# ML estimates for materials that may not exist

When a single Te ↔ Sc site swap in Sc6TeO12 (space group #201) (charge: 0) is calculated with ML-r2SCAN, the swap energy ΔE_swap for two nearby atoms is 2.41 eV.